These calculated values have been blurred a little, so none is exact

Compound & Symmetry & Case & Method & Remark & Result \\
\hline
polar orthorhombic HfO2 & - & complex of C on the O site and a N atom occupying an O site & approximate HSE06 & C_O–N_O(+5) may not be converged; the host may rearrange around C_O(+6); C_O(+6) may not be converged & reaction energy gain for C_O(+6) + N_O(-1) → C_O–N_O(+5) 2.26 eV \\
β-Ga2O3 & - & Li on Ga's site next to N on O's site & approximate HSE06 & - & binding energy (positive if they attract) (Li_Ga(-1) + N_O(+1) → Li_Ga–N_O(0)) 1.85 eV \\
c-BN & - & Si on the B sublattice next to Be at a site normally held by B & approximate HSE06 & - & equilibrium binding energy at mid-gap 0.22 eV \\
diamond-cubic Ge & - & nearest-neighbor pair of Si substituting for Ge and In at a Ge site & approximate HSE06 & - & energy lowering upon pairing, In_Ge(-1) + Si_Ge(0) → In_Ge–Si_Ge(-1) 0.02 eV \\
bulk 2H-WSe2 & - & complex of N at a Se site and Nb substituting for W & approximate HSE06 & - & binding energy for N_Se(0) + Nb_W(-1) → N_Se–Nb_W(-1) -0.19 eV \\
θ-Al2O3 & - & Ga on the Al site beside F at an O site & approximate HSE06 & - & binding energy (positive if they attract) (between neutral defects) 1.05 eV \\
rhombohedral perovskite LaAlO3 & - & complex of one F atom in place of a host O atom and a vacancy left by a missing Al atom at nearest-neighbour separation & approximate HSE06 & the host may rearrange around F_O–v_Al(0) & neutral-state association energy 5.95 eV \\
wurtzite GaN & P63mc & cadmium at a gallium site next to silicon at a gallium site & approximate HSE06 & - & fixed-charge binding energy (q = 0) 0.52 eV \\
rutile GeO2 & - & N on O's site next to interstitial H & approximate HSE06 & - & binding energy (positive if they attract) (between neutral defects) 3.06 eV \\
alpha-quartz SiO2 & - & C on the Si site beside Al at a Si site & approximate HSE06 & - & binding energy (positive if they attract) (Al_Si(-1) + C_Si(0) → Al_Si–C_Si(-1)) -0.04 eV \\
anatase (TiO2) & - & Al on Ti's site next to interstitial H & approximate HSE06 & - & neutral complex dissociation energy 3.21 eV \\
cubic diamond (C) & - & Al on C's site next to P on C's site & approximate HSE06 & - & energy released by the reaction Al_C(0) + P_C(+1) → Al_C–P_C(+1) -0.69 eV \\
c-Si & - & nearest-neighbour pair of one Ge atom in place of a host Si atom and the Te_Si substitutional defect & approximate HSE06 & - & binding energy (attraction positive) for Ge_Si(0) + Te_Si(+2) → Ge_Si–Te_Si(+2) -0.04 eV \\
InGaZnO4 & P2/m & complex of aluminum at a gallium site and a fluorine atom at an interstitial site, an ordered alloy & approximate HSE06 & Al_Ga–F_i can rearrange into a lower defect; F_i can rearrange into a lower defect & energy released by the reaction Al_Ga(0) + F_i(0) → Al_Ga–F_i(0) 0.55 eV \\
cubic GaAs & - & empty Ga lattice site as a nearest neighbour of the B-on-Ga substitution & approximate HSE06 & B_Ga–v_Ga can rearrange into a lower defect; v_Ga can rearrange into a lower defect & binding energy for B_Ga(0) + v_Ga(0) → B_Ga–v_Ga(0) -0.24 eV \\
4H-SiC & P63mc & vacancy on the C site next to a V_C vacancy & approximate HSE06 & - & fixed-charge binding energy (q = 0) 1.32 eV \\
monoclinic ZrO2 & - & Cl on O's site next to Si on Zr's site & approximate HSE06 & some electrons of Si_Zr(-2) may be the host's own & complex binding energy for total charge -1 1.76 eV \\
Hf0.5Zr0.5O2 in hafnia's polar orthorhombic form, with Hf and Zr in alternate (001) planes & - & Al substituting for Zr next to Ti substituting for Hf & approximate HSE06 & - & fixed-charge binding energy for Al_Zr(-1) + Ti_Hf(0) → Al_Zr–Ti_Hf(-1) 0.1 eV \\
rutile SnO2 & - & H_i interstitial beside an indium atom occupying a tin site & approximate HSE06 & - & energy gain upon In_Sn(-1) + H_i(+1) → In_Sn–H_i(0) 0.3 eV \\
zircon-type HfSiO4 & - & B substituting for Si paired with a missing O atom & approximate HSE06 & - & binding energy (positive if they attract) (B_Si(0) + v_O(+2) → B_Si–v_O(+2)) 2.25 eV \\
zinc-blende BAs & - & single As vacancy immediately neighbouring Si on the As sublattice & approximate HSE06 & Si_As–v_As(-1) can rearrange into a lower defect; v_As(0) can rearrange into a lower defect & binding energy of the complex formed via Si_As(-1) + v_As(0) → Si_As–v_As(-1) 0.73 eV \\
wurtzite AlN & P63mc & Hf_Al-N_i pair & approximate HSE06 & - & complex binding energy with E_F at the conduction band's bottom 2.33 eV \\
bixbyite In2O3 & - & Ge occupying one In site and Zr substituting for In side by side & approximate HSE06 & - & reaction energy gain for Ge_In(+1) + Zr_In(+1) → Ge_In–Zr_In(+2) -0.07 eV \\